Estimated by a model fitted to DFT

surrogate r2SCAN+rVV10 gives Pm-3n V3Sb(110) covered by Pnma NiSi(001) a work of separation of 4.71 J/m².

surrogate r2SCAN+rVV10 gives Pm-3m TaIr3(110) on I4/m Ga2Te5(101) (remark: this method failed a lab check: work of separation) a work of separation of 3 J/m².

surrogate r2SCAN+rVV10 predicts that Pm-3m HfIr3(100) covered by Pbam Ru5Si3(010) has a work of separation of 5.02 J/m².

surrogate r2SCAN+rVV10 predicts that Pnma CsPbBr3(010) covered by Cmcm Y3Ge4(001) (remark: this method failed a lab check: work of separation) has a work of separation of 1.11 J/m².

surrogate r2SCAN+rVV10 gives P4/nmm TaMoN(001) covered by Fm-3m TaC(100) a work of separation of 3.49 J/m².

surrogate r2SCAN+rVV10 gives P63/mmc Dy(0001) covered by Pm-3n V3Sn(111) a work of separation of 3.16 J/m².

surrogate r2SCAN+rVV10 gives Fd-3m C(111) covered by Pnma Ca2Si(100) a work of separation of 1.75 J/m².

surrogate r2SCAN+rVV10 gives I-42d CuInSe2(101) covered by P6/mmm ScB2(10-11) (remark: this method failed a lab check: work of separation) a work of separation of 1.87 J/m².

surrogate r2SCAN+rVV10 gives P42/mmc PtS(101) covered by I4/mmm In(110) (remark: this method failed a lab check: work of separation) a work of separation of 1.64 J/m².

surrogate r2SCAN+rVV10 gives Pm-3n V3Si(100) covered by Fm-3m ScSb(100) a work of separation of 2.07 J/m².

surrogate r2SCAN+rVV10 predicts that Fm-3m LaP(100) covered by Im-3m Ir3Ge7(110) (remark: this method failed a lab check: work of separation) has a work of separation of 1.53 J/m².

surrogate r2SCAN+rVV10 gives Fm-3m MgO(100) covered by Pm-3m VIr3(100) (remark: this method failed a lab check: work of separation) a work of separation of 1.2 J/m².

surrogate r2SCAN+rVV10 gives P4/mmm NbRu(101) covered by Fd-3m HfMo2(111) a work of separation of 5.13 J/m².

surrogate r2SCAN+rVV10 predicts that Pnnm CuSe2(001) covered by P-3m1 PtTe2(0001) has a work of separation of 0.41 J/m².

surrogate r2SCAN+rVV10 predicts that P42/mnm NiF2(110) on I-42d AgGaSe2(101) has a work of separation of 0.7 J/m².

surrogate r2SCAN+rVV10 predicts that P63/mmc Ti3SiC2(0001) covered by P-3m1 Ni2In3(10-10) has a work of separation of 3.8 J/m².

surrogate r2SCAN+rVV10 predicts that Li(110) on a LiGaO2(010) (β-NaFeO2 structure) substrate (remark: this method failed a lab check: a work of adhesion's change between two substrates) has a work of separation of 2.02 J/m².

surrogate r2SCAN+rVV10 predicts that R-3c GaBO3(10-11) covered by P63/mmc Ru(0001) (remark: this method failed a lab check: work of separation) has a work of separation of 1.15 J/m².

surrogate r2SCAN+rVV10 gives R-3c IrF3(10-14) covered by Im-3m Ta(110) (remark: this method failed a lab check: work of separation) a work of separation of 4.87 J/m².

surrogate r2SCAN+rVV10 gives R-3m NaTmS2(10-14) covered by P4/mmm K2PtCl4(111) a work of separation of 0.34 J/m².

surrogate r2SCAN+rVV10 gives Nb(110) on ReO3(110) (rhenium trioxide structure) (remark: this method has passed no lab check, and failed one on pairs that react) a work of separation of 3.38 J/m².

surrogate r2SCAN+rVV10 predicts that Fm-3m Pd(111) on R-3m Ti5Al2C3(0001) has a work of separation of 5.64 J/m².

surrogate r2SCAN+rVV10 predicts that Im-3m W(110) covered by Fm-3m LaBi(100) has a work of separation of 2.29 J/m².

surrogate r2SCAN+rVV10 gives Fm-3m Co2FeAl(100) covered by P-62m TaN(11-20) a work of separation of 3.26 J/m².